These calculated values have been blurred a little, so none is exact

{"formula": "4H-SiC", "case": "(Mg_Si–Cᵢ) defect complex", "xc": "approximate HSE", "remark": "Mg_Si–C_i(+2) can rearrange into a lower defect; Mg_Si–C_i can rearrange into a lower defect", "binding energy (positive if they attract) (Mg_Si(0) + C_i(+2) → Mg_Si–C_i(+2)) [eV]": 2.88}
{"formula": "baddeleyite-type HfO₂", "case": "(Ba_Hf–Nb_Hf) defect complex", "xc": "approximate HSE", "remark": "the host may rearrange around Ba_Hf(0)", "binding energy (positive if they attract) (between neutral defects) [eV]": 2.53}